Approximate values: calculated results with some random noise added.

In the approximate r2SCAN+rVV10 with HSE06 band edges description of the SiH/MoS2 vdW heterojunction (remark: this method failed a lab check: barrier for holes), the hole barrier from the bottom layer into the top layer is -0.7 eV.
The approximate r2SCAN+rVV10 with HSE06 band edges result for the hole barrier from the bottom layer into the top layer of SnS2 on MoO3 (remark: this method failed a lab check: barrier for holes) is -2.2 eV.
Estimated hole barrier from the bottom layer into the top layer for the BiTeI/MoSe2 vdW heterojunction (remark: this method failed a lab check: barrier for holes) (approximate r2SCAN+rVV10 with HSE06 band edges): 0.65 eV.
When PtSeTe on Mo0.5W0.5S2 (remark: this method failed a lab check: barrier for holes) is treated with approximate r2SCAN+rVV10 with HSE06 band edges, the hole barrier from the bottom layer into the top layer is about -0.72 eV.
For the MoSe2/GeBi2Te4 vdW heterojunction (remark: this method failed a lab check: barrier for holes), the hole barrier from the bottom layer into the top layer expected from approximate r2SCAN+rVV10 with HSE06 band edges is about 0.15 eV.
The approximate r2SCAN+rVV10 with HSE06 band edges functional places the hole barrier from the bottom layer into the top layer for the MoTe2/MgPSe3 vdW heterojunction (remark: this method failed a lab check: barrier for holes) at about -1.63 eV.
Evaluating the hole barrier from the bottom layer into the top layer for the CF/CdI2 vdW heterojunction (remark: this method failed a lab check: barrier for holes) with approximate r2SCAN+rVV10 with HSE06 band edges gives 2.32 eV.
With exchange and correlation described by approximate r2SCAN+rVV10 with HSE06 band edges, the hole barrier from the bottom layer into the top layer for PbI2 on arsenene (remark: this method failed a lab check: barrier for holes) is about 1.4 eV.
Method: approximate r2SCAN+rVV10 with HSE06 band edges; property: hole barrier from the bottom layer into the top layer; structure: the GeS/InSe vdW heterojunction (remark: this method failed a lab check: barrier for holes); value: about -1.40 eV.
If you need the hole barrier from the bottom layer into the top layer for the MgPSe3/SiH vdW heterojunction (remark: this method failed a lab check: barrier for holes), approximate r2SCAN+rVV10 with HSE06 band edges gives about 1.1 eV.
For the MgI2/PbI2 vdW heterojunction (remark: this method failed a lab check: barrier for holes), we find the approximate r2SCAN+rVV10 with HSE06 band edges hole barrier from the bottom layer into the top layer to be about -0.2 eV.
